{"compound": "MgAlF5", "space_group": "P21/c", "method": "ML-r2SCAN", "highest longitudinal phonon frequency at gamma [cm-1]": 803}
{"compound": "NiV(SO4)2", "space_group": "C2/m", "method": "ML-r2SCAN+U", "highest longitudinal phonon frequency at gamma [cm-1]": 1276}
{"compound": "ScNiO3", "space_group": "Pnma", "method": "ML-r2SCAN+U", "highest longitudinal phonon frequency at gamma [cm-1]": 665}
{"compound": "Sr4P6N12S", "space_group": "I-43m", "method": "ML-r2SCAN", "highest longitudinal phonon frequency at gamma [cm-1]": 1245}
{"compound": "skutterudite IrSb3", "method": "ML-r2SCAN", "highest longitudinal phonon frequency at gamma [cm-1]": 220}
{"compound": "SrTa8N14", "space_group": "Cmcm", "method": "ML-r2SCAN", "highest longitudinal phonon frequency at gamma [cm-1]": 925}
{"compound": "ordered Cd0.75Zn0.25Te", "space_group": "P-43m", "method": "ML-r2SCAN+rVV10", "highest longitudinal phonon frequency at gamma [cm-1]": 181}
{"compound": "In2NiO4", "space_group": "Imma", "method": "ML-r2SCAN+U", "highest longitudinal phonon frequency at gamma [cm-1]": 641}
{"compound": "RbY2NbO6", "space_group": "C2/m", "method": "ML-r2SCAN", "highest longitudinal phonon frequency at gamma [cm-1]": 833}
{"compound": "Ag3(SeO4)F", "space_group": "P-1", "method": "ML-r2SCAN", "highest longitudinal phonon frequency at gamma [cm-1]": 858}
{"compound": "Li2ZnB6O11", "space_group": "C2/c", "method": "ML-r2SCAN", "highest longitudinal phonon frequency at gamma [cm-1]": 1554}
{"compound": "Y3InCrS7", "space_group": "P1", "method": "ML-r2SCAN", "highest longitudinal phonon frequency at gamma [cm-1]": 380}
{"compound": "NaCaCl3", "space_group": "R-3", "method": "ML-r2SCAN+rVV10", "highest longitudinal phonon frequency at gamma [cm-1]": 307}
{"compound": "Li2MgTa2O7", "space_group": "C2/c", "method": "ML-r2SCAN", "highest longitudinal phonon frequency at gamma [cm-1]": 909}
{"compound": "MnLaP2O7", "space_group": "C2", "method": "ML-r2SCAN+U", "highest longitudinal phonon frequency at gamma [cm-1]": 1175}
{"compound": "SmPoI", "space_group": "R-3m", "method": "ML-r2SCAN+rVV10", "highest longitudinal phonon frequency at gamma [cm-1]": 153}
{"compound": "La2Zr3H3WN9", "space_group": "P-1", "method": "ML-r2SCAN", "highest longitudinal phonon frequency at gamma [cm-1]": 3239}
{"compound": "LaGdO3", "space_group": "R-3", "method": "ML-r2SCAN", "highest longitudinal phonon frequency at gamma [cm-1]": 561}
{"compound": "Ra3Sr6Mn5H41", "space_group": "P63/mmc", "method": "ML-r2SCAN", "highest longitudinal phonon frequency at gamma [cm-1]": 1940}
{"compound": "LaYAg2O4", "space_group": "R-3m", "method": "ML-r2SCAN", "highest longitudinal phonon frequency at gamma [cm-1]": 631}
{"compound": "CaFeCr4O8", "space_group": "Cm", "method": "ML-r2SCAN+U", "highest longitudinal phonon frequency at gamma [cm-1]": 701}
{"compound": "Y2VO4(SbO4)", "space_group": "I-4m2", "method": "ML-r2SCAN", "highest longitudinal phonon frequency at gamma [cm-1]": 959}
{"compound": "SmMnFe12O18", "space_group": "P-43m", "method": "ML-r2SCAN+U", "highest longitudinal phonon frequency at gamma [cm-1]": 640}
{"compound": "Na6Ca15Sb18As2Br6", "space_group": "R3m", "method": "ML-r2SCAN+rVV10", "highest longitudinal phonon frequency at gamma [cm-1]": 236}